Within an ML model of a dielectric-dependent hybrid+SOC, a SrTi0.75Sn0.25O3/NaSb0.25Nb0.75O3 heterostructure on BaTi0.5Ge0.5O3(001) (remark: this method failed a lab check) is found to have a valence band offset Ev(SrSn0.25Ti0.75O3) − Ev(NaNb0.75Sb0.25O3) of 0.17 eV.
amorphous Y2O3/Sc2O3-doped SiO2 (9.1 mol% Y2O3 and 4.5 mol% Sc2O3) was studied in ML-r2SCAN (remark: a learned potential made the glass), where its estimated band gap including tail states equals 4.68 eV.
C14H8O2Mg2I2 in P-1, No. 2 was studied in ML-r2SCAN+rVV10, where its electron effective mass equals 4.1 m₀.
Sr2LaNbO6 in P2_1/c, No. 14 was studied in ML-HSE06, where its estimated electronic band gap equals 4.80 eV.
Within ML-r2SCAN+rVV10, tetragonal iron trigallide (101)/orthorhombic zinc orthostannate (010) [spinel (110)], lattice match 3 (remark: this method failed a lab check) is found to have a work of separation W_sep of 2.54 J/m^2.
Within ML-r2SCAN, La2Ni4In3 in Cmce is found to have an ωp of 2.75 eV.
Within ML-HSE06, a germanium-on-antimony antisite in GeSbTe in Pnna, No. 52 (remark: further charges may be stable) is found to have a (+/0) thermodynamic transition level above the valence band edge of 0.33 eV.
Within ML-HSE06, the Ca3Ga2Sb4(10-1) surface in P2_1/c, No. 14 (from the bulk band edges) is found to have a valence band maximum below the vacuum level of 3.82 eV.
Within ML-r2SCAN, a neutral Ta vacancy in GdTaO4 in C2/c (Ta-rich) is found to have an E_form of 14.82 eV.
Within ML-HSE06, germanium-site indium in melilite-type Ba2ZnGe2O7 (remark: further charges may be stable) is found to have a (+/0) thermodynamic transition level above the valence band edge of 0.90 eV.
Within ML-r2SCAN+rVV10 with HSE06 band edges, the cubic niobium-tin (111)/olivine-type beryllium aluminate (100) interface (remark: this method failed a lab check) is found to have an n-type Schottky barrier of 4.17 eV.
Within ML-r2SCAN, the (310) surface of MnSn12 in Im-3 is found to have a Cl adsorption energy (r2SCAN) of -1.13 eV.
Within ML-r2SCAN, Sb2O3 in C2, No. 5 is found to have a bulk modulus B of 19.1 GPa.
a-Te43Hf42S15 was studied in ML-r2SCAN+rVV10 (remark: a learned potential made the glass), where its formation energy equals -0.86 eV/atom.
Within an ML model of the study of adsorption in HSE06 (starting from r2SCAN's structures), the CrPt9In2(001) surface in P4/mmm, No. 123 is found to have a S adsorption energy (HSE06) of -1.70 eV.
Within ML-r2SCAN+rVV10, Au(001) on V-ended V2AlC(0001) (211 MAX structure) (remark: this method failed a lab check) is found to have a work of separation W_sep of 4.33 J/m^2.
Li2CuSiO4 in I-4 was studied in ML-r2SCAN+rVV10, where its shear modulus μ equals 50 GPa.
Within ML-DD-RSH-CAM, O vacancy in BaCd2O3 in Pmmn (remark: further charges may be stable) is found to have a (+/0) thermodynamic transition level above the valence band edge of 2.48 eV.
amorphous La69Ni31 oxide was studied in ML-r2SCAN+rVV10 (remark: a learned potential made the glass), where its elastic modulus (E) equals 79 GPa.
Within ML-r2SCAN with HSE06 band edges, Nb6C5 on InAlP2(110) (remark: this method failed a lab check) is found to have an n-type Schottky barrier of 0.90 eV.
a Ge0.875Si0.125/In0.5Al0.5As0.875P0.125 heterostructure on Si(001) was studied in ML-HSE06+SOC (remark: this method failed a lab check), where its conduction band offset Ec(In0.5Al0.5As0.875P0.125) − Ec(Si0.125Ge0.875) equals -0.05 eV.
Within ML-r2SCAN, the Fe4Sb(121) surface in I4/m, No. 87 is found to have a surface energy per unit area of 1.37 J/m^2.
the crystalline HfTcN2–a-HfSiO4 interface, with 4.5 O/nm² at the interface was studied in ML-r2SCAN (remark: a learned potential made the glass), where its work per unit area to separate the interface without relaxation equals 3.22 J/m^2.
an amorphous SiO2–HfO2 dielectric stack incorporating a layer of Sn–V–O with cation fractions of 75% Sn and 25% V was studied in ML-r2SCAN (remark: a learned potential made the glass; this method failed a lab check; the HfO2 is largely crystalline), where its ΔVT equals -0.080 V.
Within ML-HSE06, the (11-23) surface of Ca2CoNi2SbO9 in P-31c (from the bulk band edges) is found to have a valence band maximum below the vacuum level of 6.72 eV.
Within ML-PBEsol, the BaCu4Ru2(100) surface in I4/mcm, No. 140 is found to have a surface energy per unit area of 1.19 J/m^2.
A neutral F vacancy in F5Te4 in P2/c (F-rich) was studied in ML-r2SCAN, where its E_form equals 3.11 eV.
HfNbNi2 in P4/nmm was studied in ML-r2SCAN, where its estimated electronic band gap equals 0.00 eV.
Within ML-r2SCAN, amorphous SiO2/HfO2 with an oxide layer of 75% Sc and 25% Sr (remark: a learned potential made the glass; this method failed a lab check; the HfO2 is largely crystalline) is found to have a ΔVT of -0.453 V.
BeAl2Ga2S7 in Amm2 was studied in ML-r2SCAN, where its clamped-ion permittivity ε∞ computed with the r2SCAN functional equals 4.89.
Within ML-r2SCAN, tantalum containing dissolved boron at 650 kelvin is found to have a segregation free energy at grain boundaries (ΔF_seg) of -2.61 eV.
Within ML-r2SCAN+rVV10, C14H12N2O2 in Pc, No. 7 is found to have an estimated electronic band gap of 2.68 eV.